ML-r2SCAN+rVV10 gives MnMgTe2 (space group No. 160) a m_e* of 1.87 m_0.

ML-DFT (r2SCAN) gives ZrPu4O10 (space group No. 70) a m_e* of 7.7 m_0.

ML-DFT (r2SCAN) predicts that Fe3DyRb3Si2O10 (space group No. 78) has a m_e* of 0.75 m_0.

ML-r2SCAN+rVV10 gives ThPbN2 (space group No. 166) a m_e* of 0.51 m_0.

ML-r2SCAN+rVV10 predicts that AgCdTl3GeSe16 (space group No. 13) has a m_e* of 0.53 m_0.

ML-r2SCAN+rVV10 predicts that C11H8IN3O2 (space group No. 2) has a m_e* of 6.6 m_0.

ML-r2SCAN+U predicts that W2Ni4Cr6La2Ba2O33 (space group No. 166) has a m_e* of 9.8 m_0.

ML-r2SCAN+rVV10 predicts that VAgP2Se6 (space group No. 1) has a m_e* of 7.1 m_0.

ML-DFT (r2SCAN) gives ZrSr2Se4 (space group No. 65) a m_e* of 0.62 m_0.

ML-r2SCAN+rVV10 predicts that AlOBr (space group No. 29) has a m_e* of 0.41 m_0.

ML-r2SCAN+U gives Mg2FeS5Ga (space group No. 55) a m_e* of 4.1 m_0.

ML-DFT (r2SCAN) gives Dy2Lu2Zr3O12 (space group P-1) a m_e* of 1.74 m_0.